Machine-learning estimates, not calculations

1. m-hafnium oxide, Ni_i–Sn_Hf center: ML-HSE (remark: shallow levels aren't counted) transition level above valence band (+1/0) 3.14 eV